Surrogate-model predictions

According to ML-estimated HSE06, the (Si_Hf–Sc_Hf) defect complex in baddeleyite-type HfO₂ has a binding energy for neutral pair from neutral constituents (energy cost of separating the pair) of 0.68 eV.
At the surrogate r²SCAN level, interstitial fluorine diffusion in Au shows a migration barrier of 0.35 eV.
At the ML-estimated HSE06 level, the (Cᵢ–Cᵢ) defect complex in hexagonal La₂O₃ (remark: shallow levels aren't counted) shows an E_CBM - E(0/-2) of 1.49 eV.
According to surrogate HSE06, the (Niᵢ–Cᵢ) defect complex in Si has a binding energy for neutral pair from neutral constituents (energy cost of separating the pair) of 0.88 eV.
According to ML-HSE06, the (Sr_Al–Ge_Al) defect complex in corundum (Al₂O₃) (remark: shallow levels aren't counted) has an E(+1/0) - E_VBM of 0.83 eV.
According to ML-estimated HSE06, the (Nb_W–C_Se) defect complex in 2H-WSe₂ (P6₃/mmc, hexagonal) has a binding energy for Fermi level in the middle of the gap (energy cost of separating the pair) of -0.29 eV.
At the ML-predicted HSE06 level, the (Mn_B–Be_B) defect complex in cubic BN shows a binding energy for (Be_B-Mn_B)⁺¹ from Be_B⁻¹ + Mn_B⁺² (energy cost of separating the pair) of 1.55 eV.
According to ML-HSE06, the (Liᵢ–Pt_C) defect complex in 3C-SiC (F-43m, cubic) (remark: shallow levels aren't counted) has an E_CBM - E(0/-1) of 0.53 eV.
According to surrogate r²SCAN, vacancy-mediated calcium diffusion on the tantalum sublattice in WC-type TaN has a migration barrier of 3.77 eV.
According to ML-estimated HSE06, vacancy-mediated sulfur diffusion on the oxygen sublattice in bixbyite Y₂O₃ (+2 charge state) has a migration barrier of 1.69 eV.
According to ML-predicted HSE06, the (Oᵢ–S_Ge) defect complex in Ge has a binding energy for Fermi level in the middle of the gap (energy cost of separating the pair) of 0.55 eV.
According to ML-predicted HSE06, the (Hᵢ–Re_Al) defect complex in AlN (aluminum nitride) has a binding energy for neutral pair from neutral constituents (energy cost of separating the pair) of 2.53 eV.
According to ML-predicted HSE06, the (Mnᵢ–Cl_N) defect complex in GaN (gallium nitride) (remark: shallow levels aren't counted) has an E(+2/+1) - E_VBM of 2.75 eV.
According to ML-predicted HSE06, the (Naᵢ–Ge_Sn) defect complex in rutile SnO₂ (P4₂/mnm, tetragonal) has a binding energy for (Ge_Sn-Naᵢ)⁺² from Ge_Sn⁺¹ + Naᵢ⁺¹ (energy cost of separating the pair) of -0.13 eV.
At the ML-estimated HSE06 level, the (Ti_Ga–Ti_Ga) defect complex in GaP (gallium phosphide) (remark: shallow levels aren't counted) shows an E_CBM - E(0/-1) of 0.34 eV.
At the surrogate HSE06 level, Ge on Zr's site next to In on Zr's site in monoclinic ZrO2 (P21/c) shows a binding energy for neutral pair from neutral constituents (energy cost of separating the pair) of 0.47 eV.
At the ML-estimated HSE06 level, the (Clᵢ–Be_Ga) defect complex in GaSb (gallium antimonide) (remark: shallow levels aren't counted) shows an E(-1/-2) - E_VBM of 0.67 eV.
At the ML-HSE06 level, the (W_Ga–Nb_In) defect complex in monoclinic InGaZnO₄ (indium gallium zinc oxide) (P2/m, monoclinic) (ordered alloy) shows a binding energy for (Nb_In-W_Ga)⁺³ from Nb_In⁺² + W_Ga⁺¹ (energy cost of separating the pair) of -0.43 eV.
At the ML-HSE06 level, the (Kᵢ–Hf_In) defect complex in bixbyite In₂O₃ (Ia-3, cubic) shows a binding energy for (Hf_In-Kᵢ)⁺² from Hf_In⁺¹ + Kᵢ⁺¹ (energy cost of separating the pair) of -0.29 eV.
According to estimated r²SCAN, vacancy-mediated yttrium diffusion on the titanium sublattice in anatase TiO₂ (-5 charge state) has a migration barrier of 2.23 eV.
According to ML-predicted HSE06, the (Va_O–Cl_O) defect complex in rhombohedral LaAlO₃ has a binding energy for neutral pair from neutral constituents (energy cost of separating the pair) of 0.25 eV.
According to ML-predicted HSE06, the (Kᵢ–Crᵢ) defect complex in monoclinic Ga₂O₃ has a binding energy for neutral pair from neutral constituents (energy cost of separating the pair) of 0.24 eV.
At the ML-estimated HSE06 level, the (Re_Mg–In_Mg) defect complex in MgO (magnesium oxide) (remark: shallow levels aren't counted) shows an E(+4/+3) - E_VBM of 1.69 eV.
At the surrogate HSE06 level, the (Sc_Si–Ag_Hf) defect complex in zircon-type HfSiO₄ (remark: shallow levels aren't counted) shows an E_CBM - E(0/-1) of 6.52 eV.